formula & symmetry & system & functional & remark & (+/0) level relative to the valence band maximum [eV] \\
\hline
monoclinic Al$_2$O$_3$ (alumina) & C2/m & Mg$_{\mathrm{Al}}$ & ML-PBE0 & further charges may be stable & 0.30 \\
orthorhombic C$_4$H$_4$CdN$_{10}$ & Pbcn & v$_{\mathrm{N}}$ & ML-HSE06 & further charges may be stable & 2.80 \\
tetragonal Hf$_2$InNi$_2$Sb & I$\bar{4}$2d & Sb$_{\mathrm{i}}$ & ML-r2SCAN with HSE06 band edges & further charges may be stable & 0.39 \\
monoclinic Se$_9$Ta$_2$ & C2/c & Fe$_{\mathrm{Se}}$ & ML-HSE06 & further charges may be stable & 0.26 \\